Surrogate-model predictions

Task: estimate the ML-estimated HSE06 result for the nearest-neighbour pair of a single Fe interstitial and N on the O sublattice in cuprite Cu2O.
Answer: binding energy of the 0 complex 0.94 eV

Task: estimate the estimated HSE06 result for Zr in place of one Si atom next to interstitial C in α-quartz SiO2.
Answer: complex binding energy for total charge +2 0.71 eV

Task: estimate the surrogate HSE06 result for S on O's site next to Zr on In's site in bixbyite In2O3.
Answer: binding energy (Fermi level at the host's own trapped hole's level) -1.63 eV

Task: estimate the estimated HSE06 result for In on the Ti sublattice as a nearest neighbour of Al occupying one Ti site in rutile (TiO2).
Answer: binding energy (positive if they attract) (Al_Ti(-1) + In_Ti(-1) → Al_Ti–In_Ti(-2)) -0.04 eV

Q: What does ML-predicted HSE06 give for a complex of copper replacing a gallium atom and a chlorine atom at an interstitial site in zinc-blende GaAs?
A: The binding energy of the neutral pair is 1.42 eV.

Q: What does ML-HSE06 give for the O_i defect with Ga on the Ge sublattice as its nearest neighbour in diamond-cubic Ge (Fd-3m)?
A: The complex binding energy with E_F at the valence band's top is 0.12 eV.

Task: estimate the surrogate HSE06 result for Ba replacing a Mg atom next to a vacancy on the Mg site in MgO (Fm-3m).
Answer: fixed-charge binding energy for Ba_Mg(0) + v_Mg(-2) → Ba_Mg–v_Mg(-2) 0.7 eV

Q: What does estimated HSE06 give for an iron atom occupying a gallium site paired with an extra, interstitial carbon atom in wurtzite GaN (P63mc)?
A: The binding energy (positive if they attract) (Fe_Ga(0) + C_i(+1) → Fe_Ga–C_i(+1)) is 0.82 eV.

Task: estimate the surrogate HSE06 result for Hf at a site normally held by C directly beside Al on the Si sublattice in 4H-SiC.
Answer: fixed-charge binding energy for Al_Si(0) + Hf_C(+3) → Al_Si–Hf_C(+3) 1.69 eV

Task: estimate the ML-predicted HSE06 result for C occupying one Al site paired with the O vacancy at nearest-neighbour distance in theta-Al2O3.
Answer: pair binding energy for a Fermi level at the valence band's top 0.26 eV

Q: What does ML-estimated HSE06 give for Na substituting for Al paired with substitutional Sn on the Al sublattice in w-AlN?
A: The reaction energy gain for Na_Al(-1) + Sn_Al(+1) → Na_Al–Sn_Al(0) is 0.7 eV.

Task: estimate the ML-predicted HSE06 result for a complex of substitutional Zn on the Al sublattice and an extra, interstitial H atom in rhombohedral LaAlO3 (R-3c).
Answer: binding energy (attraction positive) for Zn_Al(0) + H_i(+1) → Zn_Al–H_i(+1) 0.38 eV

Task: estimate the ML-HSE06 result for the N_i defect next to an extra K atom between lattice sites in hexagonal La2O3 (P-3m1).
Answer: neutral binding energy 2.96 eV

Task: estimate the estimated HSE06 result for a complex of an Al atom occupying a Ga site and Sr substituting for Ga in beta-Ga2O3 (C2/m).
Answer: fixed-charge binding energy (q = -1) 0.06 eV

Q: What does ML-HSE06 give for a nearest-neighbor pair of a Ti atom occupying a Hf site and Sn at a Hf site in polar orthorhombic HfO2?
A: The equilibrium binding energy at the host's own trapped hole's level is 0.11 eV.

Task: estimate the ML-estimated HSE06 result for Cl on N's site next to N on O's site in sinoite (Si2N2O).
Answer: equilibrium binding energy at the valence band's top -0.23 eV

Q: What does ML-HSE06 give for W substituting for Hf and one Mg atom in place of a host Hf atom on neighbouring sites in hafnon, HfSiO4?
A: The energy released by the reaction Mg_Hf(-2) + W_Hf(-2) → Mg_Hf–W_Hf(-4) is -1.12 eV.

Q: What does estimated HSE06 give for Zr on the B sublattice and Si substituting for B side by side in zinc-blende BN?
A: The binding energy (positive if they attract) (Si_B(+1) + Zr_B(-1) → Si_B–Zr_B(0)) is 1.35 eV.

Task: estimate the ML-predicted HSE06 result for a complex of Y at a Cd site and interstitial Li in zinc-blende CdTe.
Answer: energy released by the reaction Y_Cd(+1) + Li_i(+1) → Y_Cd–Li_i(+2) -0.29 eV

Q: What does estimated HSE06 give for a beryllium atom occupying a hafnium site next to a carbon atom occupying an oxygen site in HfZrO4 (Pc) (an ordered alloy)?
A: The binding energy of the neutral pair is 6.22 eV.

Q: What does estimated HSE06 give for the F interstitial immediately neighbouring a single Zr atom replacing Ga in InGaZnO4 (P2/m) (an ordered alloy)?
A: The binding energy (positive if they attract) (Fermi level at the valence band's top) is 0.08 eV.

Task: estimate the estimated HSE06 result for the Hf_Ti-N_O complex in tetragonal SrTiO3.
Answer: Fermi-level-dependent binding energy at the host's own trapped hole's level -0.05 eV

Q: What does estimated HSE06 give for La at a Ga site next to a missing P atom in zinc-blende GaP?
A: The binding energy with the Fermi level at the valence band's top is 1.06 eV.

Q: What does ML-predicted HSE06 give for the 1NN complex of one As atom in place of a host B atom with interstitial Cu in zinc-blende BAs?
A: The Fermi-level-dependent binding energy at the valence band's top is -0.88 eV.